ML-r2SCAN meta-GGA predicts that amorphous Si0.81Mg0.19O1.626N0.122 (remark: a learned potential made the glass) has a form. energy of -2.8 eV/atom.
ML-r2SCAN meta-GGA gives amorphous Si72La15Al13 oxynitride with 40% N (remark: a learned potential made the glass) a form. energy of -2.3 eV/atom.
ML-r2SCAN+D3 gives amorphous Si5Sb8Te24Se63 (remark: a learned potential made the glass) a form. energy of 0.0 eV/atom.
ML-r2SCAN+D3 gives amorphous Sb24Ge19As12Te39Se6 (remark: a learned potential made the glass) a form. energy of 0.0 eV/atom.
ML-r2SCAN+D3 gives amorphous Ga23Sb33S44 (remark: a learned potential made the glass) a form. energy of -0.4 eV/atom.
ML-r2SCAN meta-GGA predicts that amorphous Sb81Sc19 oxide (remark: a learned potential made the glass) has a form. energy of -2.1 eV/atom.
ML-r2SCAN+D3 predicts that amorphous Al12As29Sb16Te5Se38 (remark: a learned potential made the glass) has a form. energy of -0.2 eV/atom.
ML-r2SCAN meta-GGA gives amorphous 41.9Al2O3·45SiO2·13.2La2O3 (remark: a learned potential made the glass) a form. energy of -3.2 eV/atom.
ML-r2SCAN meta-GGA gives amorphous As64Mg36 oxynitride with 34% N (remark: a learned potential made the glass) a form. energy of -1.7 eV/atom.
ML-r2SCAN+D3 gives amorphous Te36S64 (remark: a learned potential made the glass) a form. energy of 0.1 eV/atom.
ML-r2SCAN meta-GGA predicts that amorphous 44.8Ga2O3·40MgO·11.2Al2O3·4Ta2O5 (remark: a learned potential made the glass) has a form. energy of -2.5 eV/atom.
ML-r2SCAN meta-GGA gives amorphous 53.9SrO·42.5SiO2·3.6La2O3 (remark: a learned potential made the glass) a form. energy of -3.2 eV/atom.
ML-r2SCAN+D3 predicts that amorphous Si14Sb5S81 (remark: a learned potential made the glass) has a form. energy of -0.2 eV/atom.
ML-r2SCAN meta-GGA gives amorphous 63.9MgO·27.9Al2O3·8.2Ta2O5 (remark: a learned potential made the glass) a form. energy of -3.0 eV/atom.
ML-r2SCAN meta-GGA gives amorphous Si91Pb9 oxide (remark: a learned potential made the glass) a form. energy of -2.8 eV/atom.
ML-r2SCAN meta-GGA predicts that amorphous 47Ta2O5·36Ga2O3·17Al2O3 (remark: a learned potential made the glass) has a form. energy of -2.8 eV/atom.